These calculated values have been blurred a little, so none is exact

o-hafnium(IV) oxide in #29, fluorine-hydrogen pair (F_{O}–Hᵢ)
functional: approximate HSE
binding energy (positive if they attract) (F_O(-1) + H_i(-1) → F_O–H_i(-2)): 0.89 eV

alpha-gallium mononitride, zinc-vacancy pair (ZnGa–VN)
functional: approximate HSE
binding energy (positive if they attract) (between neutral defects): 4.12 eV

wurtzite aluminium nitride in #186, beryllium-vacancy pair (BeAl–VAl)
functional: approximate HSE
remark: Be_Al–v_Al can rearrange into a lower defect; v_Al can rearrange into a lower defect
binding energy (positive if they attract) (between neutral defects): 0.98 eV